Rough figures, taken from calculations and perturbed at random.

The approximate PBE0 binding energy of the complex (energy cost of separating the pair) for Ti(Al)^{×} + Zn(Al)′ ⇌ (Ti(Al)-Zn(Al))′ for Ti on Al's site next to Zn on Al's site in wurtzite AlN (P63mc) is 0.52 eV.
Within approximate r2SCAN+rVV10, the unrelaxed work of adhesion for the Ag(100)/ML SnS2 contact comes to 0.68 J m-2.
Using approximate HSE06 with spin–orbit coupling, we find that the conduction band step from the first layer to the second layer for AlAsP (P content 31.25%)/AlGaAs (Al content 75%), (001) orientation, at the in-plane lattice constant of GaAs is 0.48 eV.
Method: approximate hybrid DFT (HSE06); property: metastable (-1/-2) defect level below the bottom of the conduction band; structure: La on Zr's site next to Mg on Zr's site in monoclinic ZrO2 (P21/c) (remark: the host may rearrange around La_Zr–Mg_Zr(-1)); value: about 3.0 eV.
Based on approximate hybrid DFT (HSE06), the relative energy when substituting for Ge in the bulk-like region of Ge (main interface site = 0) for Al in place of Ge or Si at the interface of Ge on Si(001) (1.69×10¹⁴ per cm²) is estimated at about -0.08 eV.
The approximate hybrid DFT (HSE06) number for the (0/-1) defect level above the top of the valence band of a vacancy–sulfur defect pair (V(Ga)–S(As)) in CuAu-I ordered InGaAs2 (P-4m2, an ordered alloy) (remark: S_As–v_Ga(0) may not be converged) is -0.65 eV.
